Machine-learning estimates for real and hypothetical materials

When t-HfO2(100) deposited on tetragonal strontium orthotitanate (001) is calculated with ML-r²SCAN+rVV10 with HSE06 band edges, the CBO (HfO2 − Sr2TiO4) is 2.63 eV.
We ran ML-r²SCAN+rVV10 with HSE06 band edges on Pn-3m Cu2O(111) on Amm2 BaTiO3(010) and found that its CBO (Cu2O − BaTiO3) is 0.71 eV.
When trigonal actinium oxide (0001) deposited on tetragonal lanthanum oxyfluoride (101) is calculated with ML-r²SCAN+rVV10 with HSE06 band edges, the CBO (Ac2O3 − LaOF) is -0.95 eV.
We ran ML-r²SCAN+rVV10 with HSE06 band edges on cubic lead sulfide (100) deposited on cubic strontium telluride (100) and found that its CBO (PbS − SrTe) is -1.33 eV.
We ran ML-r²SCAN+rVV10 with HSE06 band edges on orthorhombic Bi2MoO6(100) deposited on rhombohedral RbLaO2(10-14), fit 2 and found that its CBO (Bi2MoO6 − RbLaO2) is -2.31 eV.
We ran ML-r²SCAN+rVV10 with HSE06 band edges on cubic rubidium bromide (100) deposited on hexagonal InGaO3(10-10), fit 3 and found that its CBO (RbBr − InGaO3) is 1.99 eV.
We ran ML-r²SCAN+rVV10 with HSE06 band edges on cubic zinc selenide (110) deposited on cubic boron arsenide (110) and found that its CBO (ZnSe − BAs) is -0.68 eV.
We ran ML-r²SCAN+rVV10 with HSE06 band edges on rhombohedral CuRhO2(10-14) deposited on hexagonal cadmium sulfide (10-10) and found that its CBO (CuRhO2 − CdS) is 0.67 eV.
We ran ML-r²SCAN+rVV10 with HSE06 band edges on rosiaite-type lead metaantimonate (10-12) deposited on cubic cesium hexachlorostannate (110), fit 2 and found that its CBO (PbSb2O6 − Cs2SnCl6) is 0.44 eV.
When cubic calcium fluoride (111) deposited on trigonal platinum disulfide (0001) is calculated with ML-r²SCAN+rVV10 with HSE06 band edges, the CBO (CaF2 − PtS2) is 4.67 eV.
When pyrochlore lutetium stannate (110) deposited on cubic indium phosphide (100) is calculated with ML-r²SCAN+rVV10 with HSE06 band edges, the CBO (Lu2Sn2O7 − InP) is 0.64 eV.
When Fm-3m AgBr(111) on Pnma SrCaSn(001) is calculated with ML-r²SCAN+rVV10 with HSE06 band edges, the CBO (AgBr − SrCaSn) is -0.35 eV.
We ran ML-r²SCAN+rVV10 with HSE06 band edges on antifluorite potassium sulfide (110) deposited on orthorhombic CsS(101), fit 3 and found that its CBO (K2S − CsS) is 0.56 eV.
We ran ML-r²SCAN+rVV10 with HSE06 band edges on tetragonal strontium peroxide (001) deposited on cubic scandium oxide (100) and found that its CBO (SrO2 − Sc2O3) is -0.54 eV.
When Fm-3m NaF(100) on Fm-3m NaI(110) is calculated with ML-r²SCAN+rVV10 with HSE06 band edges, the CBO (NaF − NaI) is 0.93 eV.
We ran ML-r²SCAN+rVV10 with HSE06 band edges on antifluorite sodium oxide (111) deposited on tetragonal silver tetrafluoroaurate (100) and found that its CBO (Na2O − AgAuF4) is 2.18 eV.
We ran ML-r²SCAN+rVV10 with HSE06 band edges on NaCl-type potassium hydride (100) deposited on orthorhombic Gd3NbO7(100) (remark: 4f levels left out) and found that its CBO (KH − Gd3NbO7) is 1.10 eV.
We ran ML-r²SCAN+rVV10 with HSE06 band edges on F-43m BP(110) on R-3m BaSiF6(10-10) and found that its CBO (BP − BaSiF6) is -3.36 eV.
We ran ML-r²SCAN+rVV10 with HSE06 band edges on Fm-3m NaI(110) on Cmcm YBO3(100) and found that its CBO (NaI − YBO3) is -0.92 eV.
We ran ML-r²SCAN+rVV10 with HSE06 band edges on orthorhombic magnesium orthosilicate (100) deposited on tetragonal praseodymium oxyiodide (001) (remark: 4f levels left out) and found that its CBO (Mg2SiO4 − PrOI) is 2.89 eV.
We ran ML-r²SCAN+rVV10 with HSE06 band edges on I-42m Cu2WS4(001) on C2/m HgCdO2(100) and found that its CBO (Cu2WS4 − HgCdO2) is 0.39 eV.
We ran ML-r²SCAN+rVV10 with HSE06 band edges on cubic strontium fluoride (110) deposited on tetragonal AgYTe2(100) and found that its CBO (SrF2 − AgYTe2) is 3.59 eV.
We ran ML-r²SCAN+rVV10 with HSE06 band edges on C2/c SrGa4O7(100) on I41/amd ScVO4(101) and found that its CBO (SrGa4O7 − ScVO4) is 0.66 eV.
When monoclinic gallium oxide (100) deposited on tetragonal AlGaAs2(001) [zincblende (100)] is calculated with ML-r²SCAN+rVV10 with HSE06 band edges, the CBO (Ga2O3 − AlGaAs2) is -0.98 eV.